Estimated by a model fitted to DFT

P-6m2 MoC(10-10) on Pnma PtGe(001)
functional: ML-predicted r2SCAN+rVV10
work of separation: 2.7 J/m²

P42/mnm MoO2(101) on F-43m BeTe(110)
functional: ML-predicted r2SCAN+rVV10
remark: this method failed a lab check: work of separation
work of separation: 0.93 J/m²

rhombohedral Ni3Se2 (10-11)/orthorhombic Rb2P3 (001) interface
functional: ML-predicted r2SCAN+rVV10
remark: this method failed a lab check: work of separation
work of separation: 0.38 J/m²

rhombohedral Ti5Al2C3 (0001)/hexagonal SrTa4O11 (10-12) interface
functional: ML-predicted r2SCAN+rVV10
remark: this method failed a lab check: work of separation
work of separation: 2.97 J/m²

Fd-3m YNi2(100) on I4/mmm Y2BiO2(001)
functional: ML-predicted r2SCAN+rVV10
work of separation: 2.2 J/m²

hexagonal AlB2 (10-12)/cubic HfPdSn (110) interface
functional: ML-predicted r2SCAN+rVV10
remark: this method failed a lab check: work of separation
work of separation: 2.78 J/m²

Mg (0001) on top of rock salt-structured TiC (110)
functional: ML-predicted r2SCAN+rVV10
remark: this method has passed no lab check, and failed one on pairs that react
work of separation: 2.9 J/m²

hexagonal Ta2AlC (0001)/tetragonal CuInS2 (103) interface
functional: ML-predicted r2SCAN+rVV10
remark: this method failed a lab check: work of separation
work of separation: 3.22 J/m²

rhombohedral Bi3Se4 (0001)/hexagonal Ru7B3 (0001) interface
functional: ML-predicted r2SCAN+rVV10
work of separation: 2.84 J/m²

γ′-Cu3Al (100)/orthorhombic GdAlO3 (110) interface
functional: ML-predicted r2SCAN+rVV10
remark: this method failed a lab check: work of separation
work of separation: 1.25 J/m²

tetragonal PdHg (110)/monoclinic HfSe3 (001) interface
functional: ML-predicted r2SCAN+rVV10
remark: this method failed a lab check: work of separation
work of separation: 0.79 J/m²

cubic TiC (100)/cubic ZrN (100) interface
functional: ML-predicted r2SCAN+rVV10
work of separation: 1.82 J/m²